Estimated by a model fitted to DFT

{"formula": "Hf0.5Zr0.5O2 in hafnia's polar orthorhombic form, with Hf and Zr in alternate (001) planes", "case": "complex of Al in place of one Zr atom and substitutional Zn on the Hf sublattice", "xc": "surrogate HSE06", "energy released by the reaction Al_Zr(0) + Zn_Hf(0) → Al_Zr–Zn_Hf(0) [eV]": 1.11}
{"formula": "bixbyite In2O3", "case": "complex of interstitial K and the Ni interstitial at nearest-neighbour separation", "xc": "ML-HSE06", "binding energy for all-neutral constituents [eV]": 0.08}
{"formula": "wurtzite AlN", "sg": "P63mc", "case": "Mg on Al's site next to interstitial N", "xc": "ML-predicted HSE06", "binding energy for all-neutral constituents [eV]": 2.57}
{"formula": "zircon-type HfSiO4", "case": "Mg substituting for Hf paired with a single P atom replacing Si at nearest-neighbour distance", "xc": "ML-HSE06", "binding energy (positive if they attract) (Fermi level at the conduction band's bottom) [eV]": -2.12}
{"formula": "α-Al2O3", "case": "Na substituting for Al as a nearest neighbour of the Cu interstitial", "xc": "ML-predicted HSE06", "neutral binding energy [eV]": 9.99}
{"formula": "silicon", "case": "K_i interstitial beside interstitial Co", "xc": "ML-HSE06", "stabilization energy of the pair in Co_i(0) + K_i(+1) + e⁻ → Co_i–K_i(0) [eV]": 0.2}
{"formula": "zinc-blende ZnS", "sg": "F-43m", "case": "complex of a Cl_S substitution and a Cr_i interstitial", "xc": "estimated HSE06", "binding energy for E_F pinned at mid-gap [eV]": -0.29}
{"formula": "polar orthorhombic HfO2", "case": "extra, interstitial Be atom beside a C atom occupying an O site", "xc": "ML-HSE06", "binding energy (positive if they attract) (between neutral defects) [eV]": 4.69}
{"formula": "β-Ga2O3", "case": "Fe on Ga's site next to Ti on Ga's site", "xc": "ML-predicted HSE06", "binding energy for Fe_Ga(0) + Ti_Ga(0) → Fe_Ga–Ti_Ga(0) [eV]": 0.29}
{"formula": "α-quartz SiO2", "case": "1NN complex of N substituting for O with an extra Cu atom between lattice sites", "xc": "ML-estimated HSE06", "binding energy of the pair in charge state 0 [eV]": 2.01}
{"formula": "rock-salt MgO", "case": "Ni interstitial beside a Cu interstitial", "xc": "surrogate HSE06", "pair binding energy (Cu_i(+2) + Ni_i(+1) → Cu_i–Ni_i(+3)) [eV]": -0.52}
{"formula": "In0.5Ga0.5As, with In and Ga in alternate (001) planes (the real alloy is mostly random)", "case": "substitutional Sc on the In sublattice beside Mn at an In site", "xc": "ML-estimated HSE06", "binding energy, neutral complex from neutral partners [eV]": 0.01}
{"formula": "zinc-blende CdTe", "sg": "F-43m", "case": "B on Cd's site next to interstitial Ni", "xc": "ML-HSE06", "E_B (neutral) [eV]": 0.2}
{"formula": "monoclinic ZrO2", "sg": "P21/c", "case": "1NN complex of W occupying one Zr site with one Cd atom in place of a host Zr atom", "xc": "ML-estimated HSE06", "binding energy (positive if they attract) (Cd_Zr(-2) + W_Zr(-1) → Cd_Zr–W_Zr(-3)) [eV]": -0.18}
{"formula": "cubic diamond (C)", "case": "nearest-neighbour pair of the Na_i defect and one Be atom in an interstitial position", "xc": "ML-HSE06", "fixed-charge binding energy for Be_i(0) + Na_i(+1) + e⁻ → Be_i–Na_i(0) [eV]": 0.97}
{"formula": "2H-MoS2", "sg": "P63/mmc", "case": "Be_Mo-Na_i pair", "xc": "estimated HSE06", "binding energy with the Fermi level at the valence band's top [eV]": 0.52}
{"formula": "hexagonal La2O3", "case": "nearest-neighbor pair of a La_i interstitial and C replacing an O atom", "xc": "ML-HSE06", "binding energy of the pair in charge state +8 [eV]": -1.7}
{"formula": "wurtzite BeO", "case": "N on O's site next to N on O's site", "xc": "estimated HSE06", "binding energy of the complex formed via N_O(0) + N_O(+1) → N_O–N_O(+1) [eV]": 1.95}
{"formula": "4H-SiC", "sg": "P63mc", "case": "substitutional As on the Si site immediately neighbouring H at a site normally held by C", "xc": "surrogate HSE06", "fixed-charge binding energy for As_Si(+1) + H_C(+1) → As_Si–H_C(+2) [eV]": 0.13}
{"formula": "diamond-cubic Ge", "sg": "Fd-3m", "case": "one Be atom in place of a host Ge atom paired with the Ga-on-Ge substitution at nearest-neighbour distance", "xc": "ML-estimated HSE06", "neutral complex dissociation energy [eV]": -0.23}
{"formula": "rutile GeO2", "case": "Sr atom occupying a Ge site beside substitutional C on the O sublattice", "xc": "ML-HSE06", "E_B (neutral) [eV]": 3.96}
{"formula": "zinc-blende ZnSe", "sg": "F-43m", "case": "Ga on Zn's site next to Nb on Zn's site", "xc": "ML-estimated HSE06", "binding energy (positive if they attract) (Ga_Zn(+1) + Nb_Zn(-1) → Ga_Zn–Nb_Zn(0)) [eV]": 0.46}
{"formula": "beta-Si3N4", "sg": "P63/m", "case": "complex of O substituting for N and a single Al atom replacing Si at nearest-neighbour separation", "xc": "ML-estimated HSE06", "Fermi-level-dependent binding energy at mid-gap [eV]": 1.3}
{"formula": "SiGe, ordered as zinc blende (the real alloy is random)", "case": "C substituting for Ge directly beside C at a site normally held by Si", "xc": "estimated HSE06", "pair binding energy at total charge 0 [eV]": -0.69}